According to ML-r2SCAN+rVV10 on a learned potential's paths, migration of the fluorine interstitial in ThRbS2F (P21/m) (ion charge: -1, path: the easiest) has an E_mig of 0.6 eV.
At the ML-r2SCAN on a learned potential's paths level, barium vacancy migration in Ba2Ge7O16 (R-3) (ion charge: 2, path: the easiest) shows an E_mig of 1.6 eV.
At the ML-r2SCAN on a learned potential's paths level, migration of the aluminum interstitial in Tm-Co-Al compound TmCo2Al9 (P6/mmm) (path: the easiest) shows an E_mig of 0.7 eV.
According to ML-r2SCAN+rVV10 on a learned potential's paths, barium vacancy migration in Ca3Ba3As2P4 (P1) (ion charge: 2, path: the easiest) has an E_mig of 1.0 eV.